Output of a DFT surrogate for materials that may not exist (not calculations).

* orthorhombic C₃H₃O₂Br in #36, (530) facet: ML-r²SCAN+rVV10 ionisation energy 6.2 eV
* tetragonal AgHg₂AlTe₄ in #121, N-on-Te substitution (N_Te): ML-r²SCAN+rVV10 with HSE06 band edges (remark: further charges may be stable) acceptor ionization energy (0/-) 0.0 eV
* orthorhombic Nb₆Mo₅Al in #71: ML-r2SCAN shear modulus G 78 GPa
* amorphous SiO₂/HfO₂ with a mixed-oxide dipole layer (50% Lu, 50% Nb): ML-r2SCAN (remark: a learned potential made the glass; this method failed a lab check; the HfO2 is largely crystalline) V_th shift -0.07 V
* monoclinic Sr₄H₁₄O₈P₂Zn in #15: ML-r²SCAN+rVV10 conduction-band effective mass 0.6 m0
* MoCdTeO₆ bilayer: ML-r²SCAN+rVV10 (remark: this method failed a lab check) W_sep 0.55 J/m^2
* trigonal MgBr₂(0001)/tetragonal SnO₂(100) stack, fit 2: ML-r²SCAN+rVV10 with HSE06 band edges valence band discontinuity ΔE_v (positive if higher in MgBr₂) 1.2 eV
* Ba8La24Mn3Zn8Cu in R3m: ML-r2SCAN shear modulus G 12 GPa
* LaScO₃/LaIn₀.₅Al₀.₅O₃ heterojunction, strained to LaYO₃ (001): an ML model of a dielectric-dependent hybrid+SOC (remark: this method failed a lab check) conduction band discontinuity ΔE_c (positive if higher in LaAl₀.₅In₀.₅O₃) -0.2 eV
* rhombohedral InGeTe in #166: ML-HSE06 with spin-orbit coupling estimated band-gap energy 0.3 eV
* tetragonal KAgO in #139, T = 300 K: ML-r2SCAN isotopically pure κ_ph 2.6 W/(m K)
* amorphous B37Ni33Bi19Si11 oxide: ML-r2SCAN (remark: a learned potential made the glass) dielectric constant κ (static) 10
* orthorhombic ScMgF₄Si₂ in #38: ML-r2SCAN bulk modulus K 57 GPa
* orthorhombic Ga₂MoO₆ in #60, (010) facet: ML-r²SCAN+U ionisation energy 7.8 eV
* GaP(110) with a VPt overlayer: ML-r²SCAN with HSE06 band edges (remark: this method failed a lab check) Schottky barrier height for electrons 1.2 eV
* monolayer PtTe2 on Ti2CCl2: ML-r²SCAN+rVV10 with HSE06 band edges (remark: this method failed a lab check) Schottky barrier height for electrons 0.8 eV